Machine-learning estimates for materials that may not exist.

LaRhPtAl2 [#129] by ML-r2SCAN -> plasma frequency ωp 3.86 eV
Zr2CuAs [#147] by ML-r2SCAN -> plasma frequency ωp 2.82 eV
IrPd2Ga8 [#12] by ML-r2SCAN -> plasma frequency ωp 4.71 eV
LaNiSb [P63/mmc] by ML-r2SCAN -> plasma frequency ωp 1.99 eV
Y3Ni3AlGa8 [#221] by ML-r2SCAN -> plasma frequency ωp 3.39 eV
Zr2RuAg [P2/m] by ML-r2SCAN -> plasma frequency ωp 3.88 eV
Pt3AuZn2 [#1] by ML-r2SCAN -> plasma frequency ωp 5.13 eV
YPdAu4 [#160] by ML-r2SCAN -> plasma frequency ωp 4.54 eV